Approximate values from a learned model for real and hypothetical materials:

tetragonal Ca4Bi2O [I4/mmm, No. 139], H_{i}
functional: ML-r2SCAN+rVV10, against HSE06's band edges
ionization energy of the deepest defect level, measured from the nearer band edge: 0.344 eV

hexagonal ZnTe [P6_422, No. 181], Cu_{Zn}
functional: ML-r2SCAN+rVV10, against HSE06's band edges
ionization energy of the deepest defect level, measured from the nearer band edge: 0.302 eV

monoclinic Sr2Mg4In6Sn3Bi2N12 [Cc, No. 9], Co_{Sn}
functional: ML-r2SCAN+rVV10, against HSE06's band edges
ionization energy of the deepest defect level, measured from the nearer band edge: 0.400 eV

monoclinic Ag2HgGeTe2S2 [C2, No. 5], P_{S}
functional: ML-r2SCAN+rVV10, against HSE06's band edges
ionization energy of the deepest defect level, measured from the nearer band edge: 0.275 eV